Machine-learning estimates, not calculations

{"formula": "cubic K(100)/orthorhombic KCuO2(010) stack", "xc": "ML-predicted r²SCAN+rVV10", "remark": "this method failed a lab check: work of separation", "work of separation W_sep [J/m2]": 0.7}
{"formula": "Ni(001)/BN(0001) (layered boron nitride type) interface", "xc": "ML-predicted r²SCAN+rVV10", "remark": "this method failed its lab check", "work of separation W_sep [J/m2]": 0.54}
{"formula": "P4/mbm Hf3Ge2(100) on Fm-3m ScS(100)", "xc": "ML-predicted r²SCAN+rVV10", "work of separation W_sep [J/m2]": 2.07}
{"formula": "cubic Au(100)/hexagonal AuSn(0001) stack", "xc": "ML-predicted r²SCAN+rVV10", "work of separation W_sep [J/m2]": 2}
{"formula": "cubic Al(100)/cubic TiNiSn(110) stack", "xc": "ML-predicted r²SCAN+rVV10", "remark": "this method failed a lab check: work of separation", "work of separation W_sep [J/m2]": 2.79}
{"formula": "trigonal Ag2BaS2(10-11)/hexagonal LaBr3(10-10) stack", "xc": "ML-predicted r²SCAN+rVV10", "work of separation W_sep [J/m2]": 0.32}
{"formula": "Re(0001)/Ti-ended tetragonal perovskite-type PbTiO3(100) interface", "xc": "ML-predicted r²SCAN+rVV10", "remark": "this method failed a lab check: a work of adhesion's change between two substrates", "work of separation W_sep [J/m2]": 2.03}
{"formula": "tetragonal ZrO2(001)/trigonal MgBe2N2(0001) stack", "xc": "ML-predicted r²SCAN+rVV10", "work of separation W_sep [J/m2]": 1.04}
{"formula": "Pb(001)/C-ended ζ-Fe2N-type W2C(110) interface", "xc": "ML-predicted r²SCAN+rVV10", "remark": "this method has passed no lab check, and failed one on pairs that react", "work of separation W_sep [J/m2]": 1.41}
{"formula": "Cr(110)/GeO2(0001) (quartz type) interface", "xc": "ML-predicted r²SCAN+rVV10", "remark": "this method failed a lab check: a work of adhesion's change between two substrates", "work of separation W_sep [J/m2]": 1.66}
{"formula": "tetragonal NiF2(100)/tetragonal InGaSb2(112) [zincblende (110)] stack", "xc": "ML-predicted r²SCAN+rVV10", "work of separation W_sep [J/m2]": 0.47}
{"formula": "Fm-3m Ir(100) on Pnma TcP3(100)", "xc": "ML-predicted r²SCAN+rVV10", "remark": "this method failed a lab check: work of separation", "work of separation W_sep [J/m2]": 4.34}
{"formula": "tetragonal ZnP2(001)/tetragonal HgCdTe2(100) [zincblende (110)] stack", "xc": "ML-predicted r²SCAN+rVV10", "work of separation W_sep [J/m2]": 0.37}
{"formula": "Pm-3m LaZn(110) on Cmc21 Rb2S3(010)", "xc": "ML-predicted r²SCAN+rVV10", "remark": "this method failed a lab check: work of separation", "work of separation W_sep [J/m2]": 2.46}
{"formula": "Pbcn V2C(010) on R-3m PtCoO2(01-12)", "xc": "ML-predicted r²SCAN+rVV10", "work of separation W_sep [J/m2]": 3.66}
{"formula": "cubic SrS(100)/rhombohedral MnTiO3(0001) stack", "xc": "ML-predicted r²SCAN+rVV10", "work of separation W_sep [J/m2]": 1.02}